Learned estimates of DFT results for materials that may not exist:

(100) Be₂₇PoS₂₆ surface in F-43m / ML-r²SCAN+D4 / ionization potential (IP) 5.77 eV
chalcopyrite CuAlTe₂(110) on orthorhombic GdAlO₃(100) / ML-r²SCAN+rVV10 with HSE06 band edges (remark: 4f levels left out) / valence-band offset (CuAlTe₂ minus GdAlO₃) 3.68 eV
Rb₂LiAmCl₃F₃ in C2/c, neutral Am vacancy (V_Am), Am-rich limit / ML-r²SCAN+rVV10 / energy of formation 8.11 eV
ordered Mg₀.₅Hg₀.₅Se₀.₅S₀.₅ in Pna2₁ / ML-r²SCAN+rVV10 / directionally averaged lattice thermal conductivity κ_l at 300 K for a monoisotopic composition (Peierls–Boltzmann equation, r2SCAN) 0.82 W/m·K
Rb₂CrBrCl₃ in Aea2 / ML-r²SCAN+rVV10 / estimated band gap 0.88 eV
low-temperature tetragonal (LTT) Nd₂NiO₄ / ML-r²SCAN+U / static dielectric constant κ 21.6
Y6Be2Al6Ni3Ir2 in C2/c / ML-r2SCAN / estimated band gap 0.00 eV
Sn in I41/amd, dilute S solute / ML-r2SCAN / ΔH_sol (elemental solute reference) 0.02 eV
film of orthorhombic GeSe(001) on tetragonal BiOF(001) / ML-r²SCAN+rVV10 (remark: this method failed a lab check) / ideal work of separation 0.31 J m-2
Y/AlN(000-1) / ML-r2SCAN / specific interfacial energy 0.28 J m-2
non-crystalline (ZrO₂)₀.₄₈₉(SiO₂)₀.₄(Y₂O₃)₀.₁₁₁ / ML-r²SCAN+rVV10 (remark: a learned potential made the glass) / ρ 4.33 g/cc
junction between Ga₀.₀₆₂₅In₀.₉₃₇₅As and Zn₀.₅₆₂₅Cd₀.₄₃₇₅S₀.₉₃₇₅Te₀.₀₆₂₅, coherently strained to (001)-oriented GaSb / ML-HSE06+SOC (remark: this method failed a lab check) / valence-band offset (In₀.₉₃₇₅Ga₀.₀₆₂₅As minus Zn₀.₅₆₂₅Cd₀.₄₃₇₅S₀.₉₃₇₅Te₀.₀₆₂₅) 0.69 eV
(121) Ti₂CuSi₂ surface in Immm / ML-RPBE / H adsorption energy (RPBE) -0.32 eV
VNi₂Ga/diamond(111) / ML-r2SCAN / specific interfacial energy 3.18 J m-2
TiPdAg in P4/nmm / ML-r2SCAN / estimated band gap 0.00 eV
amorphous Ca43Hf31Ag26 oxide / ML-r²SCAN+rVV10 (remark: a learned potential made the glass) / modulus of elasticity 85 GPa
NbBe₈Sn₇As₁₆ in I-4 / ML-r2SCAN / CBM effective mass 0.70 mₑ
CaNi₄Sn₂ in I4/mcm, paired Ni-on-Sn and Sn-on-Ni antisites, charge: 0 / ML-r2SCAN / formation energy of a pair of neighbouring anti-site defects 1.82 eV
a-SiO₂/(Mo,Ta)O_x/a-HfO₂ (Mo:Ta = 75:25 in the interlayer) / ML-r2SCAN (remark: a learned potential made the glass; this method failed a lab check; the HfO2 is largely crystalline) / ΔV_th -0.265 V
Ba3Co2O8 in R-3m / ML-r²SCAN+U+rVV10 / CBM effective mass 4.8 mₑ
AgBS₂ in I-42d, Te-for-S substitution (Te_S) / an ML model of the study of a defect (r²SCAN, against HSE06's band edges) (remark: further charges may be stable) / defect formation energy at mid-gap under the most favorable growth conditions 1.24 eV
AlMo on amorphous Al2O3 / ML-r2SCAN (remark: a learned potential made the glass) / unrelaxed W_sep 1.61 J m-2
trigonal PtSe₂(0001)/orthorhombic ZrGeTe₄(010) interface / ML-r²SCAN+rVV10 with HSE06 band edges (remark: this method failed a lab check) / n-type barrier height 0.57 eV
Ag2TiO3 in Pnma / ML-r²SCAN+rVV10 / estimated band gap 1.38 eV
(221) NbNiSi surface in Pnma / ML-RPBE / CO adsorption energy (RPBE) -1.66 eV
NpOSn in Amm2 / ML-r2SCAN / plasma frequency ω_p 3.39 eV
(0001) ordered K₀.₅Na₀.₅SnI₃ surface in R3 / ML-r²SCAN+rVV10 / surface energy 0.14 J m-2
AcLaTe₂ICl in P4/nmm / ML-r²SCAN and r²SCAN+rVV10 / ε_inf 6.87
Pd5GaBi in P4/mmm / ML-PBEsol / estimated band gap 0.00 eV
Nb₃Se₄/diamond(110) / ML-r2SCAN / specific interfacial energy 4.24 J m-2
low albite (NaAlSi₃O₈), (010) facet, from the bulk band edges / ML-r2SCAN / ionization potential (IP) 7.69 eV
RbCd4As3 in R-3m, (10-14) surface / ML-r2SCAN / ionization potential (IP) 3.75 eV